Machine-learning estimates, not calculations

surrogate HSE06 predicts that carbon in place of one gallium atom next to niobium in place of one gallium atom in wurtzite GaN (remark: shallow levels aren't counted) has a transition level for +3/+2 relative to the VBM of 1.79 eV.
estimated HSE06 predicts that a complex of a P atom occupying an O site and a Be atom at an interstitial site in low quartz (SiO2) (remark: shallow levels aren't counted) has a +1/-1 level relative to the VBM of 6.42 eV.